Estimated by a model fitted to DFT

compound & symmetry & case & method & migration barrier [eV] \\
\hline
SiC (silicon carbide) & F$\bar{4}$3m, no. 216 & interstitial Mn diffusion, 3C, neutral & surrogate HSE06 & 2.39 \\
ZrO$_2$ (zirconia) & P4$_2$/nmc, no. 137 & interstitial N diffusion, tetragonal, -1 charge state & ML-estimated r2SCAN & 1.16 \\